compound  theory  remark  electron barrier from the first layer into the second [eV]
interface of Si<sub>1−x</sub>Ge<sub>x</sub> (x = 0.28125) with Si<sub>1−x</sub>Ge<sub>x</sub> (x = 0.59375) grown on Si(110)  ML-HSE06 with spin–orbit coupling  this method failed a lab check  0.06
In0.5Ga0.5P/Si on Si0.40625Ge0.59375(110)  ML-HSE06 with spin–orbit coupling  this method failed a lab check  -0.49
GaAs0.75Sb0.25/Hg0.6875Cd0.3125Se on In0.25Al0.75As(001)  ML-HSE06 with spin–orbit coupling  this method failed a lab check  -1.05
Al0.625Ga0.375As0.375P0.625/In0.1875Al0.1875Ga0.625As on AlP(110)  ML-HSE06 with spin–orbit coupling  this method failed a lab check  0.00